triclinic Ba4Ga5CuO12 (P-1) by ML-r²SCAN, without spin-orbit coupling, over all directions -> effective mass of electrons 0.46 m_0
LaRuAg (P-62m) by ML-DFT-r2SCAN -> electrical resistivity at 300 K 65 micro-ohm cm
Ti4P3/AlSb(001) stack by ML-DFT-r2SCAN -> interfacial energy σ 1.15 J/m2
AlSb/Al0.9375Ga0.0625Sb on GaSb(110) by ML-HSE06+SOC (remark: this method failed a lab check) -> conduction band lineup (second layer measured from the first layer) 0.00 eV
CaTi0.75Ge0.25O3/SrSn0.5Ti0.5O3 on SrZr0.75Sn0.25O3(001) by an ML model of a dielectric-dependent hybrid+SOC (remark: this method failed a lab check) -> valence band lineup (first layer measured from the second layer) 0.39 eV
TaPd8Al2 (Immm), (011) surface by ML-DFT-r2SCAN -> surface formation energy 1.78 J/m2
monoclinic CsSc(SeO3)2 (C2/c) by ML-PBE0 (remark: without LO-TO splitting) -> highest Γ-point phonon frequency 901 cm-1
trigonal Al2MoF9 (P-3m1) by ML-r²SCAN+U and HSE06 -> electronic dielectric constant 2.03
SiGe (Ge fraction 0.96875)/In0.0625Al0.4375Ga0.5As0.5P0.5 interface, pseudomorphic on GaAs(001) by ML-HSE06+SOC (remark: this method failed a lab check) -> valence band lineup (first layer measured from the second layer) 1.01 eV
orthorhombic CaCO3 (P212121), at a temperature of 300 K by ML-DFT-r2SCAN -> isotopically pure lattice thermal conductivity 1.80 W/mK
tetragonal ordered ZnTe0.5S0.5 (I-42d) by ML-r²SCANh -> formation energy -0.78 eV/atom
rhombohedral ordered Ta3Ga0.5Al0.5 (R-3), Ga_i diffusion, path: the easiest by ML-r²SCAN on a learned potential's paths -> migration energy barrier 0.50 eV
Ba4SbB4 (P42/nmc) by ML-DFT-HSE06 -> estimated electronic band gap 0.00 eV
CsRbMgGeTe4 (Fdd2) by ML-DFT-HSE06 -> estimated electronic band gap 1.80 eV
CaOs2 (P63/mmc) by ML-DFT-r2SCAN -> bulk modulus B0 186 GPa
orthorhombic Sr2V2Cr2O9F7 (Pbcm) by ML-r²SCAN+U -> formation energy -2.78 eV/atom
amorphous Mg75Al19Ta6 oxide by an ML model of a learned potential -> ρ 3.52 g/cm^3
amorphous 37.5Y2O3·24.1Al2O3·17La2O3·21.4SiO2 by ML-DFT-r2SCAN (remark: a learned potential made the glass) -> energy of formation (E_form) -3.47 eV/atom
a-Ge41Si10Sb14S35 by ML-r²SCAN+D3 (remark: a learned potential made the glass) -> estimated band gap excluding tail states 1.35 eV
amorphous As22Ge8Sb64Se6 by ML-r²SCAN+D3 (remark: a learned potential made the glass) -> estimated band gap excluding tail states 1.05 eV
monoclinic Mg5SnBr12 (C2/m) by ML-r²SCAN+rVV10 -> effective mass of electrons 0.95 m_0
a-Zn40As14Te46 by ML-r²SCAN with HSE06's shift (remark: a learned potential made the glass; this method failed a lab check) -> estimated Tauc band gap 1.27 eV
orthorhombic RbAg2NbS4 (I222) by ML-r²SCAN+rVV10 -> estimated electronic band gap 0.94 eV
crystalline HfNbC2 deposited on a-HfSiO4, with 2 O/nm² at the interface by ML-DFT-r2SCAN (remark: a learned potential made the glass) -> rigid work of separation 2.32 J/m2